Estimates for ideal, clean interfaces

estimated r2SCAN+rVV10 gives Mg(0001) on polar orthorhombic hafnia-type ZrO2(210) (remark: this method failed a lab check: a work of adhesion's change between two substrates) a W_sep of 1.14 J m⁻².
estimated r2SCAN+rVV10 predicts that cubic Nb3Sn(110) deposited on cubic HfB12(110) has a W_sep of 5.89 J m⁻².
estimated r2SCAN+rVV10 predicts that hexagonal MnAs(10-10) deposited on D022 NbGa3(001) has a W_sep of 2.05 J m⁻².
estimated r2SCAN+rVV10 gives P6/mmm ScB2(11-20) on Pnma PdGe(101) a W_sep of 3.07 J m⁻².
estimated r2SCAN+rVV10 predicts that P6/mmm SrPd5(0001) on P63/mmc Ta3AlC2(0001) has a W_sep of 5.34 J m⁻².
estimated r2SCAN+rVV10 predicts that P-4m2 AlInP2(112) [zincblende (110)] on I4/mcm BaTe2(112) has a W_sep of 0.71 J m⁻².
estimated r2SCAN+rVV10 gives hexagonal WC(10-10) deposited on palmierite-type Ba3V2O8(01-15) (remark: this method failed a lab check: work of separation) a W_sep of 0.95 J m⁻².
estimated r2SCAN+rVV10 predicts that rhombohedral HgIn(10-14) deposited on pyrochlore Bi2Ir2O7(111) has a W_sep of 1.55 J m⁻².
estimated r2SCAN+rVV10 gives orthorhombic FeAl3Si2(001) deposited on cubic Laves phase PrPt2(100) a W_sep of 3.42 J m⁻².
estimated r2SCAN+rVV10 gives hexagonal WS2(0001) deposited on cubic antiperovskite Ca3PN(110) a W_sep of 0.7 J m⁻².
estimated r2SCAN+rVV10 gives α-MoGe2(001) deposited on hexagonal NbN(10-10) a W_sep of 2.52 J m⁻².
estimated r2SCAN+rVV10 gives rock-salt InTe(110) deposited on rutile IrO2(110) a W_sep of 1.8 J m⁻².
estimated r2SCAN+rVV10 predicts that B2 TbMg(100) deposited on orthorhombic Bi2TeO5(100) (remark: this method failed a lab check: work of separation) has a W_sep of 3.62 J m⁻².
estimated r2SCAN+rVV10 predicts that tetragonal ScPO4(110) deposited on tetragonal InPS4(100) has a W_sep of 0.29 J m⁻².
estimated r2SCAN+rVV10 predicts that rhombohedral Ba2PCl(0001) deposited on rhombohedral NaHoS2(0001) has a W_sep of 0.12 J m⁻².
estimated r2SCAN+rVV10 predicts that anti-ThCr2Si2-type Gd2BiO2(001) deposited on rhombohedral Sb(0001) has a W_sep of 1.63 J m⁻².
estimated r2SCAN+rVV10 predicts that P63/mmc Tc(10-11) on I41md NbAs(103) has a W_sep of 3.71 J m⁻².
estimated r2SCAN+rVV10 predicts that Pnnm Bi2O2S(021) on Pnma MoO3(100) has a W_sep of 0.28 J m⁻².
estimated r2SCAN+rVV10 predicts that Fddd TiSi2(111) on C2/m AlNbO4(20-1) (remark: this method failed a lab check: work of separation) has a W_sep of 0.55 J m⁻².
estimated r2SCAN+rVV10 predicts that tetragonal Hf2Si(211) deposited on orthorhombic Ag3Sn(100) has a W_sep of 2.47 J m⁻².
estimated r2SCAN+rVV10 gives tetragonal KrF2(112) deposited on tetragonal Ba3In2O6(001) a W_sep of 0.54 J m⁻².
estimated r2SCAN+rVV10 gives orthorhombic SrSn(111) deposited on rhombohedral RbSmO2(10-14) (remark: this method failed a lab check: work of separation) a W_sep of 0.52 J m⁻².
estimated r2SCAN+rVV10 predicts that Pnma LaCrO3(001) on R3c ZnSnO3(11-20) has a W_sep of 3 J m⁻².
estimated r2SCAN+rVV10 predicts that Fm-3m NdTe(100) on Pnna GeAsSe(001) (remark: this method failed a lab check: work of separation) has a W_sep of 0.66 J m⁻².